At the ML-r2SCAN+rVV10 level, triclinic C12H28N6NiO6 [P-1] shows a me* of 15.0 m₀.

According to ML-r2SCAN meta-GGA, cubic Ba2 Np1 O6 Sc1 [Fm-3m] has a me* of 15.1 m₀.

According to ML-r2SCAN meta-GGA, orthorhombic S3 Sc2 [Pnma] has a me* of 0.73 m₀.

At the ML-r2SCAN meta-GGA level, monoclinic O6 Sb1 Ta1 Ti1 [Cc] shows a me* of 3.0 m₀.

At the ML-r2SCAN meta-GGA level, trigonal F6 Tc1 Tl2 [P-3m1] shows a me* of 25.6 m₀.

According to ML-HSE06 hybrid DFT, orthorhombic O8 Ru1 Ti3 [Immm] has a me* of 1.50 m₀.

At the ML-r2SCAN+rVV10 level, CsBiBr4 [C2/c] shows a me* of 1.77 m₀.

According to ML-r2SCAN+rVV10, orthorhombic Bi4 In8 S21 Sn3 [Pnn2] has a me* of 0.58 m₀.

According to ML-r2SCAN+U, hexagonal Cr1 F6 Rb1 Tl2 [P63mc] has a me* of 1.27 m₀.

According to ML-r2SCAN+rVV10, monoclinic C16H13BrTeS [Cc] has a me* of 4.7 m₀.

According to ML-r2SCAN+rVV10, monoclinic Na2 P4 Sr3 [P21/c] has a me* of 0.91 m₀.

According to ML-r2SCAN+rVV10, orthorhombic Bi4 H2 O1 Sr8 [P21212] has a me* of 0.65 m₀.

At the ML-r2SCAN meta-GGA level, triclinic K1 S5 Sc1 Se3 W3 [P-1] shows a me* of 1.18 m₀.

At the ML-r2SCAN meta-GGA level, TaV2SbO10 [P-1] shows a me* of 1.33 m₀.

At the ML-r2SCAN meta-GGA level, monoclinic Ca1 Ga2 O2 S2 [P21/c] shows a me* of 0.36 m₀.

At the ML-r2SCAN meta-GGA level, rhombohedral Li4 Nb1 O12 Sb2 Ta1 [R3] shows a me* of 0.98 m₀.

At the ML-HSE06 with spin-orbit coupling where it matters, over all directions level, orthorhombic Ca2 Ni2 O8 V1 [Pbam] shows a me* of 2.33 m₀.

According to ML-r2SCAN+rVV10, orthorhombic K2 Li1 S4 V1 [Fddd] has a me* of 2.41 m₀.

According to ML-r2SCAN meta-GGA, Cs2Mg3P6Se3O28 [Pnma] has a me* of 2.29 m₀.

According to ML-r2SCAN+U, orthorhombic Ca1 Mn1 O4 Si1 [Pnma] has a me* of 0.47 m₀.

At the ML-r2SCAN+rVV10 level, orthorhombic Ni1 Np1 Ra1 S5 [Pnma] shows a me* of 4.3 m₀.

At the ML-r2SCAN+U level, monoclinic Ni1 O11 P4 [P21/c] shows a me* of 23.2 m₀.

According to ML-r2SCAN meta-GGA, NaLi2Nb3S3O6 [C2/c] has a me* of 1.60 m₀.

At the ML-r2SCAN meta-GGA level, tetragonal Ac1 O2 Te1 Y1 [I4mm] shows a me* of 1.20 m₀.